# Predictions of a model fitted to DFT for real and hypothetical materials (not first-principles results)

ML-r²SCAN run on (Yb,Rb)Ox-inserted amorphous SiO2/HfO2 (inserted cations: 75% Yb, 25% Rb) (remark: a learned potential made the glass; this method failed a lab check; the HfO2 is largely crystalline) finished: ΔVT = -0.760 V
ML-r²SCAN run on tetragonal BiSnCs (space group No. 115) finished: εs = 16.0
ML-r²SCAN with hybrid band edges run on amorphous Ti0.6Ca0.4O1.6/GaAs interface (remark: a learned potential made the glass; this method failed a lab check) finished: ΔEc (Ti0.6Ca0.4O1.6 relative to GaAs) = 1.30 eV
ML-r²SCAN+rVV10 run on monoclinic SnTcGa2MnAt2 (space group No. 9) finished: estimated band gap Eg = 0.63 eV
ML-r²SCAN run on monoclinic FeNb3Ge3 (space group No. 12) finished: modulus of rigidity (G) = 80 GPa
ML-r²SCAN with hybrid band edges run on amorphous Zr0.4Ti0.6O2/4H-SiC interface (remark: a learned potential made the glass; this method failed a lab check) finished: ΔEc (Ti0.6Zr0.4O2 relative to 4H-SiC) = -0.26 eV
ML-r²SCAN+rVV10 run on melt-quenched amorphous Si72N15O8H5 (mass density 2.507 g cm⁻³) (remark: a learned potential made the glass) finished: formation energy relative to the pure elements = -0.38 eV atom⁻¹
ML-DD-RSH-CAM with spin-orbit coupling run on triclinic TiBi2TeO8 (space group No. 2) finished: estimated band gap Eg = 4.09 eV
ML-r²SCAN+rVV10 with HSE06 band edges run on TiN(001) on top of CuAlO2(01−12) finished: Schottky barrier height for electrons = 0.95 eV
ML-r²SCAN+rVV10 run on monoclinic InCsP (space group No. 12) finished: incompressibility = 27.3 GPa
ML-PBEsol run on rhombohedral NbSm3Si4 (space group No. 166), (0001) surface plane finished: work function φ = 2.96 eV
ML-HSE06, on the structure from r²SCAN+rVV10 run on monoclinic Pr2Cs4Se3S4 (space group No. 3) finished: high-frequency dielectric constant (HSE06) = 4.54
ML-r²SCAN+rVV10 run on amorphous In58Zn21Ga16Si5 oxide (remark: a learned potential made the glass) finished: mass per unit volume = 6.20 g/cm³
an ML model of a dielectric-dependent hybrid + SOC run on SrHfO3/KSb0.5Ta0.5O3 heterojunction, pseudomorphic on BaZr0.5Sn0.5O3(001) (remark: this method failed a lab check) finished: conduction band offset of KTa0.5Sb0.5O3 with respect to SrHfO3 = -1.97 eV
an ML model of the study of a defect (r²SCAN, against HSE06's band edges) run on monoclinic Sc3YO6 (space group No. 11), interstitial nitrogen atom (remark: further charges may be stable) finished: defect formation enthalpy at mid-gap EF under the growth conditions most favourable to the defect = 5.69 eV
ML-r²SCAN run on tetragonal InPd2Mg2 (space group No. 127), (2 2 1) surface plane finished: surface energy per unit area = 1.07 J/m²